CdLa₂Si₃Te₆S₄ (P1̄); ML-r2SCAN+rVV10; r2SCAN-BTE orientationally averaged lattice thermal conductivity at 300 K in the isotopically pure limit: 0.7 W m⁻¹ K⁻¹
Hf₈GeSi₇O₃₂ (I4̄); ML-PBE0; predicted band gap: 7.5 eV
GaTiRu₂ (Pbcm); ML-r2SCAN; modulus of rigidity (G): 100 GPa
double perovskite MoCaSr₂O₆, Al_Mo, growth conditions giving the lowest defect formation energy; ML-r2SCAN with HSE06 band edges (remark: further charges may be stable); formation energy for E_F in the middle of the band gap: 2.2 eV
MgSiN₂(100) grown on Ca₃BiN(100); ML-r2SCAN+rVV10 (remark: this method failed a lab check); ideal work of separation: 1.8 J/m²
V₂TiNd₂Ba₅O₁₂ (P2₁/m), (101̄) facet, from the bulk band edges; ML-r2SCAN+U (remark: 4f levels left out); ionisation energy: 1.9 eV
AlAgP₂S₆ (Fdd2), Hᵢ, growth conditions giving the lowest defect formation energy; ML-r2SCAN with HSE06 band edges (remark: further charges may be stable); formation energy for E_F in the middle of the band gap: 1.6 eV
Al(100)/Cu₂HgGeS₄(110) interface; ML-r2SCAN+rVV10 with HSE06 band edges (remark: this method failed a lab check); Schottky barrier Φ_n: 0.2 eV